Surrogate-model predictions

According to surrogate r²SCAN+rVV10, the P4/nmm HfSiS (001)/P6₃mc MoN (101̄0) interface has a work of separation (WoS) of 1.16 J/m².
At the surrogate r²SCAN+rVV10 level, the orthorhombic perovskite-type YAlO₃ (010)–Pb (001) interface (remark: this method failed a lab check: a work of adhesion's change between two substrates) shows an interfacial cleavage energy of 1.11 J/m².